Task: estimate the ML-RPBE result for the (01-13) surface of GaRh3Cr2 in P-3m1.
Answer: ΔE_H (RPBE) -0.6 eV

Q: What does an ML model of the study of adsorption in HSE06 (starting from r2SCAN's structures) give for the (10-12) surface of RhRe in P63/mmc?
A: The energy of oxygen adsorption with the Heyd–Scuseria–Ernzerhof (HSE06) functional is -0.9 eV.

Task: estimate the ML model of the study of adsorption in HSE06+D4 (starting from r2SCAN's structures) result for the (10-10) surface of BaNi4Ga6 in P-6m2.
Answer: ΔE_ads of O (HSE06-D4) -0.7 eV

Task: estimate the ML-RPBE result for a ThBiSb(112) slab in P4/nmm, no. 129.
Answer: CO adsorption energy using the revised PBE functional of Hammer, Hansen and Nørskov -0.9 eV

Task: estimate the ML-RPBE result for an ordered In0.4Ga0.6As(010) slab in Pmn21, no. 31.
Answer: ΔE_O (RPBE) 1.3 eV

Task: estimate the ML-RPBE result for a Ti5In2Sb(114) slab in I4/mmm, no. 139.
Answer: ΔE_N (RPBE) -2.8 eV

Task: estimate the ML-RPBE result for a TaBe3Ga2(10-12) slab in P-3m1, no. 164.
Answer: ΔE_S (RPBE) -2.2 eV

Task: estimate the ML-RPBE result for a La3Pd20Si6(110) slab in Fm-3m, no. 225.
Answer: CH3 adsorption energy using the revised PBE functional of Hammer, Hansen and Nørskov 0.7 eV

Task: estimate the ML-RPBE result for a PdAg7(011) slab in Pmma, no. 51.
Answer: ΔE_H (RPBE) 0.0 eV

Task: estimate the ML-RPBE result for a Hf7Rh2B11(100) slab in Cmcm, no. 63.
Answer: OH adsorption energy using the revised PBE functional of Hammer, Hansen and Nørskov -1.5 eV

Task: estimate the ML model of the study of adsorption in HSE06 (starting from r2SCAN's structures) result for the (010) surface of HoCuW2O8 in P2/c.
Answer: OH adsorption energy (HSE06) 0.9 eV

Q: What does an ML model of the study of adsorption in HSE06+D4 (starting from r2SCAN's structures) give for the (32-51) surface of Hf2S3 in R-3?
A: The ΔE_ads of F (HSE06-D4) is -2.4 eV.